Calculated results with some random noise added

Compound & Symmetry & System & Method & Remark & Result \\
\hline
monoclinic HfO2 & - & complex of a Ba_Hf substitution and In substituting for Hf & approximate HSE06 & the host may rearrange around Ba_Hf–In_Hf(-1) & ε(-1/-3) referenced to the valence band edge 1.92 eV \\
alpha-Al2O3 & R-3c & C_O-F_O pair & approximate HSE06 & C_O–F_O(+4) may not be converged & transition level above valence band (+4/+3) 1.54 eV \\
β-Ga2O3 & - & Cl_O-Li_Ga pair & approximate HSE06 & - & location of ε(+1/0) above the valence band edge 1.14 eV \\
alpha-CaF2 & - & O on F's site & approximate HSE06 & the host may rearrange around O_F(+2); the host may rearrange around O_F(+1) & transition level above valence band (+2/+1) 1.37 eV \\
monoclinic ZrO2 & - & N_O substitution beside lanthanum in place of one zirconium atom & approximate HSE06 & the host may rearrange around La_Zr–N_O(+4) & transition level above valence band (+4/+3) 1.06 eV \\
w-AlN & - & 1NN complex of one Ca atom in place of a host Al atom with one Be atom in place of a host Al atom & approximate HSE06 & the host may rearrange around Be_Al–Ca_Al(+2); the host may rearrange around Be_Al–Ca_Al(+1) & transition level above valence band (+2/+1) 0.42 eV \\
Hf0.5Zr0.5O2 in hafnia's polar orthorhombic form, with Hf and Zr in alternate (001) planes & - & N_O-W_Hf complex & approximate HSE06 & a level of N_O–W_Hf may be missing & location of ε(-1/-3) above the valence band edge 4.52 eV \\
Si-I & - & Ge on the Si site next to interstitial Si & approximate HSE06 & - & +2/0 ionization level above the VBM 0.6 eV \\
zinc-blende InP & F-43m & magnesium at an indium site beside cadmium substituting for indium & approximate HSE06 & the host may rearrange around Cd_In–Mg_In(0) & 0/-1 charge-state transition energy above the VBM 0.21 eV \\
cubic Y2O3 & Ia-3 & nearest-neighbour pair of Si substituting for Y and the Hf_Y substitutional defect & approximate HSE06 & - & +2/0 ionization level above the VBM 4.36 eV \\
cubic GaAs & - & single Mg atom replacing Ga next to the As_Ga substitutional defect & approximate HSE06 & - & location of ε(+1/0) above the valence band edge 0.47 eV \\
3C-SiC & - & Be on Si's site & approximate HSE06 & - & -1/-2 charge-state transition energy above the VBM 1.35 eV \\
anatase TiO2 & - & complex of a vacant O site and Y occupying one Ti site at nearest-neighbour separation & approximate HSE06 & Y_Ti–v_O(+1) is lower with its parts further apart & energy of the +2/+1 transition above the valence band top 0.68 eV \\
2H-MoS2 & P63/mmc & Re on Mo's site next to a vacancy of Mo & approximate HSE06 & - & -1/-2 thermodynamic level (from VBM) 0.71 eV \\
bulk hexagonal BN & - & Al_B-V_B complex & approximate HSE06 & Al_B–v_B(-2) has rearranged away from the named sites & thermodynamic -1/-2 level above the valence band 2.78 eV \\
bixbyite In2O3 & - & vacancy of In next to a vacancy of O & approximate HSE06 & the host may rearrange around v_In–v_O(+3); the host may rearrange around v_In–v_O(+2) & E(+3/+2) − E_VBM 0.75 eV \\
zinc-blende ZnS & - & Ag_Zn-Al_Zn pair & approximate HSE06 & - & (+1/0) level measured from the valence band maximum 0.47 eV \\
zinc-blende ZnTe & - & complex of the Zn monovacancy and the N-on-Te substitution at nearest-neighbour separation & approximate HSE06 & N_Te–v_Zn can rearrange into a lower defect & transition level above valence band (0/-1) 0.64 eV \\
β-Si3N4 & - & substitutional B on the Si site as a nearest neighbour of the V_N defect & approximate HSE06 & B_Si–v_N(-2) has rearranged away from the named sites & 0/-2 level, VBM-referenced 4.66 eV \\
alpha-quartz GeO2 & P3121 & nearest-neighbour pair of an empty Ge lattice site and Hf on the Ge sublattice & approximate HSE06 & the host may rearrange around Hf_Ge–v_Ge(+2); the host may rearrange around Hf_Ge–v_Ge(+1); a lower state of Hf_Ge–v_Ge(+2) may be missing & transition level above valence band (+2/+1) 0.28 eV \\
hexagonal La2O3 & P-3m1 & V_La defect paired with Hf occupying one La site at nearest-neighbour distance & approximate HSE06 & Hf_La–v_La(-4) may not be converged & -3/-4 level, VBM-referenced 6.08 eV \\
alpha-quartz SiO2 & P3221 & P on Si's site next to a vacancy of O & approximate HSE06 & - & +1/0 level relative to the VBM 6.03 eV \\
InGaZnO4 & P2/m & nearest-neighbor pair of a H atom at an interstitial site and a H interstitial, an ordered alloy & approximate HSE06 & at or just beyond a band edge in HSE06 & thermodynamic charge transition level (+2/0) from the valence band 2.42 eV \\
wurtzite GaN & - & complex of Be occupying one Ga site and the Be_Ga substitutional defect at nearest-neighbour separation & approximate HSE06 & - & ε(-1/-2) above the valence band maximum 1.21 eV \\
B1 MgO & - & nearest-neighbour pair of B occupying one Mg site and the Al-on-Mg substitution & approximate HSE06 & Al_Mg–B_Mg(-1) has rearranged away from the named sites; Al_Mg–B_Mg can rearrange into a lower defect & +1/-1 level, VBM-referenced 5.35 eV \\